Estimates from a network trained on simulations for possibly hypothetical materials

K2PtRh2Se6 (No. 12), Se vacancy by ML-DD-RSH-CAM (remark: further charges may be stable) → (+1/0) level relative to the valence band maximum 0.53 eV
C(111) (diamond type) with a Pb(111) overlayer by ML-r2SCAN+rVV10 (remark: this method failed a lab check) → interfacial cleavage energy 0.48 J m⁻²
Ba2CaB2S6 (No. 12), (20-1) facet by ML-r2SCAN → ionisation energy 5.38 eV
TaRh5 (No. 65) by ML-r2SCAN → formation enthalpy -0.41 eV/atom
BaCuScTe2S (No. 63) by ML-r2SCAN+rVV10 → modulus of rigidity 33.0 GPa
BaZr(GaO3)2 (No. 148) by ML-r2SCAN → ε_∞ 3.51
Na4HgUO6 (C2/m) by ML-r2SCAN → m_h 3.5 m_0
TaRuAs (F-43m) by ML-r2SCAN and r2SCAN+rVV10 → ε_∞ 17.5
InGaAs (In fraction 0.625)/InAlAs (In fraction 0.25) heterojunction, strained to GaSb (001) by ML-HSE06+SOC (remark: this method failed a lab check) → valence band offset E_v(In0.625Ga0.375As) − E_v(In0.25Al0.75As) 0.25 eV
HfPd3 on top of Si(111), with Ca segregated at the interface by ML-r2SCAN → interfacial energy γ 0.44 J m⁻²
rhombohedral trifluoride-type AlF3(01−12) with a Sr(111) overlayer by ML-r2SCAN+rVV10 (remark: this method failed a lab check) → interfacial cleavage energy 1.19 J m⁻²
Tl2ZnCo3Ir2 (No. 115) by ML-r2SCAN → Drude plasma energy ħΩ_p 3.89 eV